HfAgPO (P4/nmm); ML-r2SCAN meta-GGA; distance to the next valence band: 0.100 eV